Estimated by a model fitted to DFT

We ran ML-predicted r2SCAN+rVV10 on orthorhombic Cu₃Sn(001) covered by cubic YbIn(110) and found that its work of separation is 1.97 J m⁻². When rhombohedral Ga₂O₃(101̄1) covered by orthorhombic Al₄CO₄(110) is calculated with ML-predicted r2SCAN+rVV10, the work of separation is 2.19 J m⁻². When cubic K(100) covered by cubic LaSb(100) is calculated with ML-predicted r2SCAN+rVV10, the work of separation is 0.41 J m⁻². We ran ML-predicted r2SCAN+rVV10 on cubic GaAs(111)B covered by hexagonal RhTe(101̄1) (remark: this method failed a lab check: work of separation) and found that its work of separation is 1.4 J m⁻². We ran ML-predicted r2SCAN+rVV10 on trigonal Ge₃N₄(101̄0) covered by tetragonal ZrAl₃(001) (remark: this method failed a lab check: work of separation) and found that its work of separation is 2.67 J m⁻². When Ni(001)/IrO₂(110) is calculated with ML-predicted r2SCAN+rVV10 (remark: this method has passed no lab check, and failed one on pairs that react), the work of separation is 3.15 J m⁻². When tetragonal BaO₂(001) covered by cubic KBr(100) is calculated with ML-predicted r2SCAN+rVV10, the work of separation is 0.32 J m⁻². We ran ML-predicted r2SCAN+rVV10 on C2/m Hf2Te(100) on P2/c LuTaO4(010) (remark: this method failed a lab check: work of separation) and found that its work of separation is 1.28 J m⁻². We ran ML-predicted r2SCAN+rVV10 on tetragonal V₃B₂(201) covered by orthorhombic NiB(111) and found that its work of separation is 4.57 J m⁻². We ran ML-predicted r2SCAN+rVV10 on cubic ScPt(110) covered by orthorhombic CoGe₂(201) and found that its work of separation is 2.52 J m⁻². We ran ML-predicted r2SCAN+rVV10 on rhombohedral PdCoO₂(0001) covered by hexagonal Zr₅Al₃C(0001) and found that its work of separation is 5.4 J m⁻². We ran ML-predicted r2SCAN+rVV10 on hexagonal LaGa₂(0001) covered by hexagonal Pd₂Si(0001) and found that its work of separation is 2.68 J m⁻².